{"compound": "TiAlInS5", "space_group": "Amm2", "system": "(011) surface, from the bulk band edges", "method": "ML-DFT-HSE06", "ionization potential (IP) [eV]": 6.55}